This document contains no calculations or measurements, only machine-learned estimates of what each named method would give. Some random noise has been added.

The ML-predicted hybrid DFT (HSE06) value of the binding energy of the complex (energy released on pairing) for neutral defects for Bi on Si's site next to O on C's site in 3C-SiC (F-43m) is 1.34 eV.
Method: ML-predicted hybrid DFT (HSE06); property: association energy (neutral pair from neutral constituents, positive = bound); structure: the Mo-F pair (Mo_i–F_O) in hexagonal La2O3; value: 1.0 eV.
Modelling Ru_Si-Se_Si in zinc-blende SiGe (ordered alloy structure) with ML-predicted hybrid DFT (HSE06), one finds that the binding energy E_b (neutral defects, > 0 is attractive) is 1.5 eV.
In ML-predicted hybrid DFT (HSE06), the pairing energy for neutral pair from neutral constituents (> 0 is attractive) associated with the nickel–arsenic complex (Ni_Cu–As_Cu) in cubic Cu2O (Pn-3m, #224) is 1.4 eV.
The ML-predicted hybrid DFT (HSE06) pairing energy (neutral defects, > 0 is attractive) for the Zn-Pd pair (Zn_In–Pd_i) in bixbyite indium oxide (Ia-3) is 3.0 eV.
For Bi on Ge's site next to interstitial Cr in diamond-cubic Ge (Fd-3m), the ML-predicted hybrid DFT (HSE06) pair binding energy for neutral pair from neutral constituents (energy cost of separating the pair) is 0.3 eV.
Going by ML-predicted hybrid DFT (HSE06), the complex binding energy (neutral defects, positive = bound) for a Cᵢ-Sb_O pair in zirconium(IV) silicate (I4₁/amd, No. 141) should be 1.35 eV.
Note that the ML-predicted DFT (r2SCAN) solute segregation energy (energy with the dopant at its preferred interface site less that with it in the semiconductor) for the Se-on-Si substitution at an interface site in the Er3Si5/Si(110) stack (remark: an idealized interface) is -4.8 eV.
For a system consisting of a pair made of a F-for-C substitution and Co at an interstitial site in 3C-silicon carbide, the ML-predicted hybrid DFT (HSE06) binding energy (neutral pair from neutral constituents, energy cost of separating the pair) is 3.33 eV.
Modelling the Cr-Pt pair (Cr_{La}–Pt_{Al}) in rhombohedral perovskite AlLaO3 with ML-predicted hybrid DFT (HSE06), one finds that the binding energy (positive if they attract) (between neutral defects) is 1.0 eV.
With the ML-predicted hybrid DFT (HSE06) functional, the pair binding energy (energy cost of separating the pair) for neutral defects for a pair made of a copper interstitial defect and a substitutional cadmium impurity at the germanium site in zinc-blende Si₀.₅Ge₀.₅ (F4̄3m, no. 216, alloy in an ordered configuration) works out to 1.86 eV.
For a system consisting of a pair made of cobalt replacing germanium and tantalum replacing germanium in zinc-blende SiGe (No. 216, ordered mixed crystal), the ML-predicted hybrid DFT (HSE06) binding energy (positive if they attract) (between neutral defects) is 1.9 eV.
Checked the ML-predicted hybrid DFT (HSE06) pairing energy for neutral defects (> 0 is attractive) for carbon in an interstitial position neighboring silver in an interstitial position in monoclinic HfO2 (#14) and got 2.9 eV.
Using ML-predicted hybrid DFT (HSE06), we find that the full dissociation energy (cost of separating the cluster into a vacancy and individual dopants, all neutral) for a complex of one vacancy and two B and two As on adjoining lattice sites in elemental silicon is 5.1 eV.
For a pair made of substitutional fluorine on the sulfur site and substitutional tellurium on the sulfur site in 2H-molybdenum(IV) sulfide (P6₃/mmc), ML-predicted hybrid DFT (HSE06) gives the pairing energy (> 0 is attractive) for neutral pair from neutral constituents as about 0.3 eV.
Going by ML-predicted hybrid DFT (HSE06), the pairing energy (isolated neutral defects minus neutral pair, positive if bound) for the Cr_Mo substitutional defect adjacent to one W atom adsorbed on the sheet in ML MoSe2 should be 1.5 eV.
